Wherever a method is named below, the value is a machine-learned estimate of what it would give, not a calculation or measurement. Some random noise has been added.

When a single Pd interstitial at the interface of CaGe2 (CaSi2 type) on Si(111) (remark: an idealized interface) is treated with ML-estimated r2SCAN, the interface segregation energy (lowest-energy interface site minus semiconductor bulk site) is about -0.9 eV.
Checked the ML-estimated r2SCAN best-site segregation energy (interface minus semiconductor interior) for substitutional N on the Ge site located at the Ge(110)/Re (hcp) boundary (remark: an idealized interface) and got -3.1 eV.
As for a single vanadium interstitial located at the Si(111)/BeAu boundary (remark: an idealized interface), the segregation energy (best interface site versus semiconductor bulk, negative values favour pile-up) with ML-estimated r2SCAN comes out at -1.6 eV.
Within the ML-estimated r2SCAN approximation, the interface segregation energy (lowest-energy interface site minus semiconductor bulk site) for a single As atom replacing Si sitting between the Sc2Pt film and the Si(001) surface (remark: an idealized interface) takes the value about -0.63 eV.
We report the ML-estimated r2SCAN segregation energy per dopant atom for an interstitial Ta atom at the SiGe(001) face beneath a layer of ScB2 (remark: an idealized interface) as -2.6 eV.
At the ML-estimated r2SCAN level, the segregation energy (best interface site versus semiconductor bulk, negative values favour pile-up) for a single H interstitial placed at the amorphous Ta0.9Nb0.1O2.5-on-Si(001) interface (remark: an idealized interface; a learned potential made the glass) is -0.7 eV.
ML-estimated r2SCAN dopant segregation energy (positive if the dopant prefers the semiconductor interior to every interface site) for the V/SiGe(110) interface with the Ag interstitial (remark: an idealized interface): -2.28 eV.
ML-estimated r2SCAN predicts the interfacial dopant segregation energy for one As atom in place of a host Si atom at the buried interface of Ir2Si (Co2Si type)-covered Si(110) (remark: an idealized interface) to be about -1.04 eV.
With exchange and correlation described by ML-estimated r2SCAN, the segregation energy (negative when the best interface site is more stable than a site inside the semiconductor) for an extra Mn atom between lattice sites at the buried interface of YC2 (relaxed from COD 1532420)-covered Si(110) (remark: an idealized interface) is -1.8 eV.
We consider substitutional Be on the Si site at the ScZn/Si(001) interface (remark: an idealized interface), for which the ML-estimated r2SCAN segregation energy is -2.3 eV.
